Machine-learning estimates, not calculations

Task: estimate the ML-HSE06 result for the complex formed by antisite Hf on the O sublattice and Hf-site Si in hafnium oxide (Pca2₁, orthorhombic) (remark: shallow levels aren't counted).
Answer: transition level above valence band (+2/0) 3.89 eV

Q: What does estimated HSE06 give for the complex formed by Si-site P and a Si vacancy in zinc-blende silicon carbide?
A: The binding energy (positive if they attract) (between neutral defects) is 1.54 eV.

Q: What does ML-HSE06 give for the complex formed by Ga on a lattice site and Hf on a lattice site in diamond cubic silicon (Fd-3m, cubic)?
A: The binding energy (positive if they attract) (Ga_Si(-1) + Hf_Si(0) + 2 h⁺ → Ga_Si–Hf_Si(+1)) is 0.53 eV.

Q: What does ML-predicted HSE06 give for the complex formed by Zr-site Al and Zr-site Re in m-zirconia?
A: The binding energy (positive if they attract) (Al_Zr(-1) + Re_Zr(+2) → Al_Zr–Re_Zr(+1)) is 0.65 eV.

Task: estimate the ML-HSE06 result for F on O's site next to S on O's site in alpha-Al2O3 (R-3c) (remark: shallow levels aren't counted).
Answer: transition level below conduction band (+5/+3) 7.9 eV

Q: What does estimated HSE06 give for the complex formed by Al-site Ag and Al-site Zn in 2H-aluminum nitride?
A: The binding energy (positive if they attract) (Fermi level at the valence band's top) is 0.09 eV.

Task: estimate the ML-estimated HSE06 result for Li on Ga's site next to P on Ga's site in β-Ga2O3 (C2/m).
Answer: binding energy (positive if they attract) (between neutral defects) 6.37 eV